Estimated by a model fitted to DFT

crystal	method	remark	result
P-3m1 SrMg2N2(0001) with a Pmn21 Ag3PS4(010) overlayer	surrogate r²SCAN+rVV10	-	separation work 1 J m-2
Ba(110)/CaMoO4(001) (scheelite structure) stack	surrogate r²SCAN+rVV10	this method failed a lab check: a work of adhesion's change between two substrates	ideal work of separation (W_sep) 1 J m-2
Ccce AuSn4(110) with a P-62m Pt2Ge(10-11) overlayer	surrogate r²SCAN+rVV10	-	separation work 2.4 J m-2
Sr(111) on Ta2O5(100) (B-type pentoxide structure)	surrogate r²SCAN+rVV10	this method failed a lab check: a work of adhesion's change between two substrates	ideal work of separation (W_sep) 1.3 J m-2
Pnma LaAsTe(101) with a C2/m BiS2(10-1) overlayer	surrogate r²SCAN+rVV10	-	separation work 1.4 J m-2
La(001)/Na2O(110) (antifluorite structure) stack	surrogate r²SCAN+rVV10	this method failed a lab check: a work of adhesion's change between two substrates	ideal work of separation (W_sep) 1.4 J m-2
P63/m Ti3Se4(11-20) on Cmcm TiSi2(010)	surrogate r²SCAN+rVV10	-	separation work 1.9 J m-2
P-4m2 Si3Ge(112) [diamond structure (110)] with a Fm-3m Pt(110) overlayer	surrogate r²SCAN+rVV10	this method failed a lab check: work of separation	separation work 4.8 J m-2